Estimates from a network trained on simulations.

crystal & symmetry & functional & highest thickness-shear piezoelectric coupling K² [%] \\
\hline
strontium bismuth oxide Sr₄Bi₆O₁₉ & I23, cubic & ML-r2SCAN & 7 \\
Zn4In2Ge3Se9S4 & C2 & ML-r2SCAN+rVV10 and r2SCAN & 1 \\
Li₄La₃Sn₃O₁₂Cl & P-43n, cubic & ML-r2SCAN & 1 \\
Li2MgGa4Te8 & P1 & ML-r2SCAN & 0 \\
RhGeS & Pca21 & ML-r2SCAN & 0 \\
Ag₂InAlTe₂Se₂ & C2, monoclinic & ML-r2SCAN+rVV10 and r2SCAN & 3 \\
ZnInBiTeSe₃ & P1, triclinic & ML-r2SCAN+rVV10 and r2SCAN & 8 \\
hafnium titanium ruthenium antimonide HfTi₂Ru₄Sb₄ & I-42m, tetragonal & ML-r2SCAN & 2 \\
scandium bismuth selenide ScBiSe₃ & R3m, rhombohedral & ML-r2SCAN+rVV10 and r2SCAN & 7 \\
Y4Al4O11 & P1 & ML-r2SCAN & 0 \\
KCa(GeO3)F & P-6m2 & ML-r2SCAN & 1 \\
Al-V compound AlV & P6₃mc, hexagonal & ML-r2SCAN+rVV10 and r2SCAN & 1 \\
cesium gallium silver selenide Cs₃Ga₄AgSe₈ & P-4, tetragonal & ML-r2SCAN+rVV10 and r2SCAN & 0 \\
hafnium titanium palladium antimonide HfTi₂Pd₄Sb₄ & I-42m, tetragonal & ML-r2SCAN & 0 \\
Rb5ZnNi3MoO10 & P1 & ML-r2SCAN+U and HSE06 & 4 \\
Al₅Si₉AgS₂₀ & P2₁, monoclinic & ML-r2SCAN+rVV10 and r2SCAN & 1 \\